# ML estimates for materials that may not exist (not simulated directly)

ML-r2SCAN predicts that Pd₆AgBi₂ (space group C2/m, monoclinic) has a plasma frequency of 4.39 eV.
ML-r2SCAN predicts that CrCo₅Zn₄ (space group P4/mmm, tetragonal) has a plasma frequency of 3.27 eV.
ML-r2SCAN predicts that Au₇Zn₂Ga (space group C2/c, monoclinic) has a plasma frequency of 6.13 eV.
ML-r2SCAN predicts that Mg₁₀ZrGa₁₀Co₅W (space group P4/mmm, tetragonal) has a plasma frequency of 2.99 eV.
ML-r2SCAN predicts that PrYMnBC (space group P1) has a plasma frequency of 1.48 eV.
ML-r2SCAN predicts that La₆SnAl (space group P4/mmm, tetragonal) has a plasma frequency of 3.59 eV.
ML-r2SCAN predicts that Fe₆SiAs₂ (space group P6̄2m, hexagonal) has a plasma frequency of 2.63 eV.
ML-r2SCAN predicts that Pd7SnSe2 (space group I4/mmm) has a plasma frequency of 3.67 eV.
ML-r2SCAN gives Sc₄Ru₃Pt (space group I4/m, tetragonal) a plasma frequency of 5.28 eV.
ML-r2SCAN predicts that Nb2CAs (space group P63/mmc) has a plasma frequency of 5.07 eV.
ML-r2SCAN predicts that Y2Al3Ni5Ag3Pd12 (space group P-3m1) has a plasma frequency of 3.35 eV.
ML-r2SCAN gives Ba₉Ca₇Al (space group P6mm, hexagonal) a plasma frequency of 0.96 eV.
ML-r2SCAN gives CaTaPd6 (space group P4/mmm) a plasma frequency of 3.34 eV.
ML-r2SCAN gives K₄NaSr₈Mg₂Pb₂ (space group Cm, monoclinic) a plasma frequency of 1.46 eV.
ML-r2SCAN predicts that BaMg₁₀Au₂ (space group Fmmm, orthorhombic) has a plasma frequency of 4.40 eV.
ML-r2SCAN+rVV10 predicts that La₃Te₅ (space group P6₃/mcm, hexagonal) has a plasma frequency of 3.14 eV.